Rough figures, taken from calculations and perturbed at random

1. wurtzite AlN [P63mc], Be on Al's site next to a vacancy of Al: approximate DFT-HSE06 (remark: Be_Al–v_Al can rearrange into a lower defect) (0/−) acceptor level above the valence band 1.24 eV
2. CuAu-I ordered InGaAs2 [P-4m2], Be on Ga's site next to a vacancy of Ga, an ordered alloy: approximate DFT-HSE06 (remark: Be_Ga–v_Ga can rearrange into a lower defect) (2−/3−) triple acceptor level above the valence band 0.9 eV
3. Al2O3 [C2/m], Br migration by the interstitial mechanism, θ-phase, charge +1: approximate DFT-r2SCAN barrier to migration in the [0 1 0] direction 0.62 eV
4. m-hafnium oxide, F_O–In_Hf: approximate DFT-HSE06 (+/0) donor level above the valence band 0.39 eV